(110) double perovskite Ba2CaIrO6 surface
functional: ML-DFT (r2SCAN)
ionization potential: 4.62 eV

(11-20) ordered Hg0.5Zn0.5Te0.5S0.5 surface (R3m)
functional: ML-r²SCAN+rVV10
ionization potential: 5.37 eV

CdAlSiAs3 (P31), (10-10) surface
functional: ML-DFT (r2SCAN)
ionization potential: 5.29 eV

Ag2HgSnO4 (silver mercury tin oxide) (C2/m), (111)-oriented surface
functional: ML-DFT (r2SCAN)
ionization potential: 5.73 eV

CuInS2 (copper indium sulfide) (Pca2_1), (010)-oriented surface
functional: ML-DFT (r2SCAN)
ionization potential: 5.15 eV

(110) ZnSiP2 surface (I-42d)
functional: ML-DFT (r2SCAN)
ionization potential: 5.74 eV

ZrSnO3 (zirconium tin oxide) (Pca2_1), (101)-oriented surface
functional: ML-r²SCAN+rVV10
ionization potential: 5.23 eV

Tl2LiNbTe4 (thallium lithium niobium telluride) (P-1), (01-1)-oriented surface
functional: ML-r²SCAN+rVV10
ionization potential: 4.81 eV

Mg2Mn3O8 (P63mc), (10-10) surface
functional: ML-DFT (r2SCAN)
ionization potential: 6.66 eV

(100) AlOF surface (P4_2/m)
functional: ML-r²SCAN+U
ionization potential: 8.47 eV

LuScS3 (lutetium scandium sulfide) (Pnma), (101)-oriented surface
functional: ML-DFT (r2SCAN)
ionization potential: 6.14 eV

ZnRe2N4 (zinc rhenium nitride) (Pbcn), (100)-oriented surface
functional: ML-DFT (r2SCAN)
ionization potential: 3.60 eV

FeCr2S4 (iron chromium sulfide) (C2/m), (001)-oriented surface
functional: ML-r²SCAN+rVV10
ionization potential: 5.35 eV

KLi2AcAs2 (potassium lithium actinium arsenide) (P-3m1), (0001)-oriented surface
functional: ML-r²SCAN+rVV10
ionization potential: 1.59 eV

(011) C6H4N10S2Zn surface (C2/c)
functional: ML-r²SCAN+rVV10
ionization potential: 6.54 eV

(110) zinc-blende CdO surface
functional: ML-DFT (r2SCAN)
ionization potential: 5.74 eV